Estimates for ideal, clean interfaces

We ran ML-r²SCAN+rVV10 on Sr(001)/MnP-structured NiSi(111) (remark: this method has passed no lab check, and failed one on pairs that react) and found that its work of separation is 1.88 J/m².
When La(001)/FeSi-structured RhSi(110) is calculated with ML-r²SCAN+rVV10 (remark: this method has passed no lab check, and failed one on pairs that react), the work of separation is 2.95 J/m².
When Lu2Sn2O7(110) [Fd-3m]/InNbO4(110) [P2/c] is calculated with ML-r²SCAN+rVV10, the work of separation is 1.64 J/m².
We ran ML-r²SCAN+rVV10 on YRh2(110) [Fd-3m]/Pb(111) [Fm-3m] and found that its work of separation is 2.44 J/m².
When TmIn3(100) [Pm-3m]/TiSe2(0001) [P-3m1] is calculated with ML-r²SCAN+rVV10, the work of separation is 1.31 J/m².
When TiRu(111) [Pm-3m]/K(100) [Im-3m] is calculated with ML-r²SCAN+rVV10, the work of separation is 1.28 J/m².
When Cmcm YGe(010) on Pnma Sr2Sn(100) is calculated with ML-r²SCAN+rVV10 (remark: this method failed a lab check: work of separation), the work of separation is 0.9 J/m².
We ran ML-r²SCAN+rVV10 on Pmmn Ag3Sn(001) on Fm-3m TiC(100) and found that its work of separation is 1.59 J/m².